Predictions of a model fitted to DFT for known or invented materials.

Calculations on Na2AgRhCl6 in P2_1 with ML-r2SCAN+rVV10 yield a formation energy from the elements of -1.33 eV/atom.

With ML-r2SCAN, we obtain for TiPd2Pt9 in P4/mmm a free-carrier plasma frequency of 4.77 eV.